Surrogate-model predictions

hexagonal Zr5Al3C(0001)/hexagonal Hf5Ge3(0001) stack | ML-predicted r2SCAN+rVV10 | work of separation per unit area 4.32 J/m2
C2/m Pt3Si(10-1) on I-42d CuGaS2(101) | ML-predicted r2SCAN+rVV10 (remark: this method failed a lab check: work of separation) | work of separation per unit area 1.35 J/m2
R-3m B6P(01-12) on P63/mmc LiO(0001) | ML-predicted r2SCAN+rVV10 | work of separation per unit area 1.38 J/m2
Al(001) in contact with Nb2O5(110) (B-type pentoxide structure) | ML-predicted r2SCAN+rVV10 (remark: this method failed a lab check: a work of adhesion's change between two substrates) | interface separation energy 1.26 J/m2
cubic LaTe(100)/cubic MgS(100) stack | ML-predicted r2SCAN+rVV10 (remark: this method failed a lab check: work of separation) | work of separation per unit area 0.56 J/m2
trigonal CaCd2As2(0001)/orthorhombic Rb2P3(111) stack | ML-predicted r2SCAN+rVV10 | work of separation per unit area 0.49 J/m2
hexagonal NbN(10-10)/cubic YIr2(111) stack | ML-predicted r2SCAN+rVV10 | work of separation per unit area 2.81 J/m2
tetragonal MnAl(001)/cubic Si(111) stack | ML-predicted r2SCAN+rVV10 (remark: this method failed a lab check: work of separation) | work of separation per unit area 3.34 J/m2